Surrogate-model predictions

| formula | system | method | complex binding energy for total charge -3 [eV] |
|---|---|---|---|
| monoclinic ZrO2 | 1NN complex of the C_Zr substitutional defect with the B_Zr substitutional defect | ML-estimated HSE06 | 0.75 |